Crystal & Functional & Remark & Work per unit area to separate the interface without relaxation [J/m²] \\
\hline
In$_{3}$Hf–Al$_{2}$O$_{3}$ interface & ML-DFT-r2SCAN & a learned potential made the glass & 0.63 \\
CoTl–Al$_{2}$O$_{3}$ interface, with 7 interfacial O atoms per nm² & ML-DFT-r2SCAN & a learned potential made the glass & 1.73 \\
Ir$_{3}$Lu–ZrO$_{2}$ interface & ML-DFT-r2SCAN & a learned potential made the glass & 3.36 \\
Nb$_{3}$Ta–HfO$_{2}$ interface & ML-DFT-r2SCAN & a learned potential made the glass & 3.18 \\